| Formula | Symmetry | Functional | Fraction of incident sunlight absorbed by an opaque specimen [%] |
|---|---|---|---|
| Au<sub>3</sub>Pd<sub>8</sub>TiTa<sub>2</sub> | Cm | ML-r²SCAN | 42.4 |